Surrogate-model predictions

ML-predicted r2SCAN gives interstitially diffusing Sc carrying total charge +3 in wurtzite BeO a migration barrier of 2.08 eV.
estimated HSE06 gives C on N's site next to interstitial Cl in orthorhombic Si2N2O a binding energy of the pair in charge state 0 of 1.82 eV.
ML-HSE06 gives a complex of an aluminum atom occupying a calcium site and cadmium at a calcium site in CaF2 (space group Fm-3m) an energy lowering upon pairing, Al_Ca(+1) + Cd_Ca(-2) → Al_Ca–Cd_Ca(-1) of 1.69 eV.
ML-estimated HSE06 gives a complex of a single Ta atom replacing Si and substitutional N on the O site at nearest-neighbour separation in HfSiO4 (space group I41/amd) a binding energy of the complex formed via N_O(0) + Ta_Si(+1) → N_O–Ta_Si(+1) of 0.18 eV.